Machine-learning estimates, not calculations

θ-Al2O3 (space group C2/m, No. 12), interstitial Ge diffusion, doubly positive by surrogate DFT-HSE06 => migration barrier 0.93 eV